compound; space group; functional; remark; predicted energy gap [eV]
TlSb2Cl3; C2/m; ML-r²SCAN+rVV10; -; 1.08
RbUBr5; C2/c; ML-r²SCAN+U; -; 1.71
BaHgAs2; Imm2; ML-r²SCAN; -; 0.00
La7HoMn16P8C8; P4/mmm; ML-r²SCAN; 4f levels left out; 0.00
La2RhSn3; Cm; ML-r²SCAN; -; 0.00
AlV3Co3As3Ru5Pt15; Pm; ML-r²SCAN; -; 0.00
FeHS2N; P-1; ML-r²SCAN+rVV10; -; 0.53
Ba3SrGa4W; Pm-3m; ML-r²SCAN; -; 0.00
AgCd2AlS4; F-43m; ML-r²SCAN+rVV10; -; 1.61
Ti13W2O32; Fmmm; ML-r²SCAN+rVV10; -; 1.91
Sr2GeTe2S2; P21/m; ML-r²SCAN+rVV10; -; 0.68
La8Mn3Si13Rh6; P1; ML-r²SCAN; -; 0.00